Surrogate-model predictions

bulk hexagonal BN, Ge on B's site next to Mn on B's site / ML-predicted HSE06 (remark: shallow levels aren't counted) / ε(0/-1) − E_V: 3.93 eV
2H-WS2 [P63/mmc], Ba at a W site paired with a Ni interstitial / ML-predicted HSE06 / binding energy of the complex formed via Ba_W(-2) + Ni_i(+1) → Ba_W–Ni_i(-1): 1.08 eV
C [Fd-3m], interstitial F paired with a single Al atom replacing C at nearest-neighbour distance / ML-HSE06 / binding energy for Al_C(-1) + F_i(-1) → Al_C–F_i(-2): -0.97 eV
wurtzite BeO, extra Cl atom between lattice sites with the Cl interstitial as its nearest neighbour / estimated HSE06 / binding energy associated with Cl_i(0) + Cl_i(0) → Cl_i–Cl_i(0): 1.81 eV
Cu2O [Pn-3m], F_O-N_i pair / surrogate HSE06 / binding energy of the 0 complex: 1.43 eV
monoclinic ZrO2 [P21/c], Ca_Zr-In_Zr pair / surrogate HSE06 / binding energy of the complex formed via Ca_Zr(-2) + In_Zr(-1) → Ca_Zr–In_Zr(-3): -0.27 eV
4H-SiC, Na_i defect with Cl occupying one C site as its nearest neighbour / ML-estimated HSE06 / binding energy of the pair in charge state -1: 1.15 eV
zinc-blende AlAs, missing Al atom beside a Mg_Al substitution / ML-estimated HSE06 / binding energy for all-neutral constituents: 0.67 eV
diamond cubic Si, Pd at a site normally held by Si next to the Zn-on-Si substitution / ML-predicted HSE06 / binding energy of the complex formed via Pd_Si(0) + Zn_Si(-1) → Pd_Si–Zn_Si(-1): 1.36 eV
Si3N4, diffusing Te interstitials with charge 0, β-phase / estimated r2SCAN / long-range migration barrier: 0.22 eV
wurtzite AlN, B on Al's site next to Fe on Al's site / ML-HSE06 (remark: shallow levels aren't counted) / transition level above valence band (0/-1): 3.3 eV
monoclinic HfO2, Br_O-V_Hf complex / ML-HSE06 (remark: shallow levels aren't counted) / -1/-3 thermodynamic level below the CBM: 3.27 eV
HfZrO4 [Pc], Ca on Zr's site next to Y on Zr's site, an ordered alloy / ML-estimated HSE06 / binding energy with the Fermi level at mid-gap: -0.31 eV
GeO2 [P42/mnm], migration of interstitial Co, rutile, charge +3 / ML-estimated r2SCAN / diffusion barrier: 2.13 eV
α-quartz SiO2 [P3221], Cd_Si-Na_Si pair / ML-estimated HSE06 / defect-pair binding energy for Cd_Si(0) + Na_Si(0) → Cd_Si–Na_Si(0): 3.27 eV
monoclinic Ga2O3, C_Ga-V_O complex / ML-estimated HSE06 (remark: shallow levels aren't counted) / +3/+1 thermodynamic level (from VBM): 2.87 eV